tetragonal CdZnS2 (cadmium zinc sulfide) in P-4m2, tetragonal, point defect S_Cd by ML-r²SCAN with HSE06 band edges (remark: further charges may be stable) -> (+1/0) thermodynamic transition level above the valence band edge 0.7 eV
orthorhombic BaTi2O5 (barium titanium oxide) in Pnma, orthorhombic, point defect H_i by ML-HSE06 (remark: further charges may be stable) -> (+1/0) thermodynamic transition level above the valence band edge 3.8 eV
AgZn2GaSe4 in I-42m, Br on Se's site by ML-DD-RSH-CAM (remark: further charges may be stable) -> (+1/0) thermodynamic transition level above the valence band edge 2.3 eV
tetragonal ZnSrAsF in P4/nmm, tetragonal, point defect V_F by ML-r²SCAN with HSE06 band edges (remark: further charges may be stable) -> (+1/0) thermodynamic transition level above the valence band edge 1.4 eV
tetragonal GaZn2PN4 in I-4, tetragonal, point defect Si_Ga by ML-DD-RSH-CAM (remark: further charges may be stable) -> (+1/0) thermodynamic transition level above the valence band edge 4.5 eV
trigonal Ce2O2S in P-3m1, trigonal, point defect V_O by ML-r²SCAN with HSE06 band edges (remark: further charges may be stable) -> (+1/0) thermodynamic transition level above the valence band edge 1.9 eV
cubic GaAl3N4 (gallium aluminum nitride) in P-43m, cubic, point defect Si_Ga by ML-HSE06 (remark: further charges may be stable) -> (+1/0) thermodynamic transition level above the valence band edge 4.6 eV
Sr3YAs3 in Cmce, As on Y's site by ML-r²SCAN+rVV10 with HSE06 band edges (remark: further charges may be stable) -> (+1/0) thermodynamic transition level above the valence band edge 0.5 eV
trigonal K3Cu5Te4 (potassium copper telluride) in P-3m1, trigonal, point defect S_Te by ML-r²SCAN+rVV10 with HSE06 band edges (remark: further charges may be stable) -> (+1/0) thermodynamic transition level above the valence band edge 0.0 eV
monoclinic YSc3Te6 (yttrium scandium telluride) in Pm, monoclinic, point defect Y_Te by ML-HSE06 (remark: further charges may be stable) -> (+1/0) thermodynamic transition level above the valence band edge 0.5 eV
wurtzite-derived MoZn3N4, point defect Mo_i by ML-r²SCAN with HSE06 band edges (remark: further charges may be stable) -> (+1/0) thermodynamic transition level above the valence band edge 2.6 eV
cubic CdRh2O4 (cadmium rhodium oxide) in Fd-3m, cubic, rhodium-site vanadium by ML-r²SCAN with HSE06 band edges (remark: further charges may be stable) -> (+1/0) thermodynamic transition level above the valence band edge 1.2 eV
rhombohedral B4C3 in R-3m, rhombohedral, point defect O_C by ML-HSE06 (remark: further charges may be stable) -> (+1/0) thermodynamic transition level above the valence band edge 1.5 eV
monoclinic ScGa7N8 (scandium gallium nitride) in Cm, monoclinic, point defect Zr_Sc by ML-r²SCAN with HSE06 band edges (remark: further charges may be stable) -> (+1/0) thermodynamic transition level above the valence band edge 3.4 eV
cubic Ga4SiS4 in Pa-3, cubic, point defect V_S by ML-DD-RSH-CAM (remark: further charges may be stable) -> (+1/0) thermodynamic transition level above the valence band edge 1.4 eV
tetragonal Mg2CdZnSe4 (magnesium cadmium zinc selenide) in I-42m, tetragonal, point defect Li_Mg by ML-r²SCAN+rVV10 with HSE06 band edges (remark: further charges may be stable) -> (+1/0) thermodynamic transition level above the valence band edge 0.3 eV